Task: estimate the ML-r2SCAN meta-GGA result for Y2Ir4AlSi3 (P-4m2).
Answer: reflectivity at 450 nm 46.3 %

Task: estimate the ML-HSE06 hybrid DFT result for antimony substituting for germanium in Ag2GeS3 (Cmc21) (remark: further charges may be stable).
Answer: (0/-) thermodynamic transition level below the conduction band edge 0.64 eV

Q: What does ML-r2SCAN meta-GGA give for Li2Hf15Sc6Au4S2N16 (Cm)?
A: The average volume per atom is 13.3 A^3/atom.

Q: What does ML-r²SCAN+SOC give for C6H6ClN3O2 (Pc)?
A: The r2SCAN gap with SOC is 2.98 eV.

Task: estimate the ML-r²SCAN+U result for Sr6WN4O4 (Pnna) (at 300 K).
Answer: 100 × κC/(κP + κC) 17.0

Task: estimate the ML-r2SCAN meta-GGA result for Ba2Sr3Al5Au (P-6m2).
Answer: reflection dip wavelength λ_dip 471 nm

Q: What does ML-r2SCAN meta-GGA give for ZrIr8Sn2 (C2/m)?
A: The maximum plasma frequency is 3.06 eV.

Q: What does ML-r²SCAN+U give for Sr5MnCo2SnO12 (P2)?
A: The shear wave velocity is 3.45 km/s.

Task: estimate the ML-r2SCAN meta-GGA result for Zn3GaInSe6 (R3) (at 300 K).
Answer: median mean free path of heat carriers 116 nm

Q: What does ML-r²SCAN+rVV10 give for the (100) facet of ordered Cd0.5Mg0.5Te (Pmc21)?
A: The estimated electronic band gap of the surface is 2.05 eV.

Q: What does ML-r2SCAN meta-GGA give for CoCe4Rh2Ir (P2/m)?
A: The maximum plasma frequency is 2.80 eV.

Q: What does ML-r²SCAN+rVV10 give for Co8Ni9As12Ir3 (P-3)?
A: The imaginary part of the dielectric constant at a wavelength of 633 nm is 21.8.

Q: What does ML-r2SCAN meta-GGA give for SrCu2As2 (P-3m1)?
A: The refr. index is 3.93.

Task: estimate the ML-r2SCAN meta-GGA result for Sc3(SeO3)4F (P63).
Answer: estimated minimum direct energy gap 4.74 eV

Q: What does ML-r²SCAN+rVV10 give for Cs2RbScSb2 (Ibam)?
A: The density of states effective mass for electrons is 1.79 m0.

Q: What does ML-r2SCAN meta-GGA give for Pr2Mn3Sb4Te12 (P-1)?
A: The mean sound speed is 2.03 km/s.

Task: estimate the ML-r²SCAN+U result for DyWO4 (C2/c).
Answer: C11 287 GPa

Task: estimate the ML-r2SCAN meta-GGA result for Dy2Mg3Ge6 (Cmcm).
Answer: cohesive energy (E_coh) 3.81 eV/atom

Q: What does ML-r2SCAN meta-GGA give for Ga5AuP2 (Immm)?
A: The maximum plasma frequency is 5.82 eV.

Q: What does ML-r2SCAN meta-GGA give for Y2NiZnC (P4/mmm)?
A: The Re εr at 633 nm wavelength is 1.5.

Task: estimate the ML-r²SCAN+U result for Ca2CoInO5 (P21).
Answer: vibrational Helmholtz energy A_vib at 50 K 57.4 meV/atom

Task: estimate the ML-r²SCAN+rVV10 result for Sn4Bi2Sb3Pb6Br5 (P4/mmm).
Answer: interband imaginary permittivity ε″ at 5 eV 4.60

Task: estimate the ML-r2SCAN meta-GGA result for MoPd5Rh2 (Pbam).
Answer: rms Fermi velocity ⟨v_F²⟩^(1/2) 2.84 ×10⁵ m/s

Q: What does ML-r²SCAN+U give for NiHfSeO6 (P-31c)?
A: The fractional change in magnetic moment per fractional change in volume is 0.02.